# Estimates from a network trained on simulations for possibly hypothetical materials

According to ML-DFT (r2SCAN), intermetallic Sm3ThMg4Tl4 in P-62m, #189 has a reflectance trough wavelength of 481 nm.
At the ML-DFT (r2SCAN) level, CaMnPd9VZr4 in Immm, #71 shows a reflectance trough wavelength of 491 nm.
According to ML-DFT (r2SCAN), ScNi2Pd2Au3 in R3m has a reflectance trough wavelength of 512 nm.
At the ML-DFT (r2SCAN) level, Mn3Rh2Pt in P-6m2 shows a reflectance trough wavelength of 524 nm.
At the ML-DFT (r2SCAN) level, SrTiV2N4 (strontium titanium vanadium nitride) in R3m, #160 shows a reflectance trough wavelength of 493 nm.
At the ML-DFT (r2SCAN) level, intermetallic Au3PdAg in Cmmm, #65 shows a reflectance trough wavelength of 501 nm.
At the ML-DFT (r2SCAN) level, intermetallic Sc2Zn3Ga3 in Pm, #6 shows a reflectance trough wavelength of 537 nm.
At the ML-r2SCAN+rVV10 level, Ca3LaIn4BiTe3 in I4/mmm shows a reflectance trough wavelength of 493 nm.
At the ML-DFT (r2SCAN) level, HfPtPdAs in F-43m shows a reflectance trough wavelength of 477 nm.
According to ML-DFT (r2SCAN), Zr4Ni2C in Fd-3m has a reflectance trough wavelength of 523 nm.
At the ML-DFT (r2SCAN) level, RhGaGe in R-3m shows a reflectance trough wavelength of 482 nm.
According to ML-r2SCAN+rVV10, Bi6Ir2S3Se3Ti in Cm, #8 has a reflectance trough wavelength of 570 nm.
According to ML-DFT (r2SCAN), C2GaNb2W2Zn in R3m, #160 has a reflectance trough wavelength of 515 nm.
At the ML-r2SCAN+rVV10 level, Sc3ZrSb4 (scandium zirconium antimonide) in Cmmm, #65 shows a reflectance trough wavelength of 584 nm.
At the ML-DFT (r2SCAN) level, La2Pt7Ga12 in P-6 shows a reflectance trough wavelength of 465 nm.
At the ML-DFT (r2SCAN) level, intermetallic AgNiZnSn in F-43m, #216 shows a reflectance trough wavelength of 580 nm.
At the ML-DFT (r2SCAN) level, TaVMo3 in Cmcm shows a reflectance trough wavelength of 417 nm.
According to ML-DFT (r2SCAN), Zr3PbAl3Ge2 (zirconium lead aluminum germanide) in P-62m, #189 has a reflectance trough wavelength of 483 nm.
According to ML-DFT (r2SCAN), BaGePd3Si in Cmcm, #63 has a reflectance trough wavelength of 510 nm.
According to ML-DFT (r2SCAN), Ba6La3Mg30Ga6Pd2 in P6/mmm has a reflectance trough wavelength of 519 nm.
At the ML-DFT (r2SCAN) level, intermetallic Pt2TiAl in Pmmm, #47 shows a reflectance trough wavelength of 458 nm.
According to ML-r2SCAN+rVV10, Ba9Sc7As8 (barium scandium arsenide) in P4/nmm, #129 has a reflectance trough wavelength of 611 nm.
According to ML-DFT (r2SCAN), intermetallic Bi2SrCaPd in P4/mmm, #123 has a reflectance trough wavelength of 481 nm.
At the ML-DFT (r2SCAN) level, intermetallic FePd2Au6 in C2/m, #12 shows a reflectance trough wavelength of 530 nm.